| formula | space group | system | theory | result |
|---|---|---|---|---|
| monoclinic CsLaSn4S6O4 | P21, no. 4 | - | ML-r²SCAN | high-frequency dielectric constant ε∞ (r2SCAN) 4.32 |
| cubic gallium(III) antimonide (1 0 0) surface | F-43m, no. 216 | from the bulk band edges | ML-HSE | ionisation energy 4.58 eV |